Machine-learning estimates, not calculations

According to estimated HSE06, the nearest-neighbour configuration of substitutional P on the Zr site and La at a site normally held by Zr in HfZrO4 (Pc) (an ordered alloy) has an energy lowering upon pairing, La_Zr(-1) + P_Zr(-1) → La_Zr–P_Zr(-2) of 0.23 eV.